Estimated by a model fitted to DFT

Pm-3m TmIn3(110) on I4/mmm Na2HgO2(110) by ML-predicted r2SCAN+rVV10 (remark: this method failed a lab check: work of separation) -> interfacial work of separation 1.65 J/m2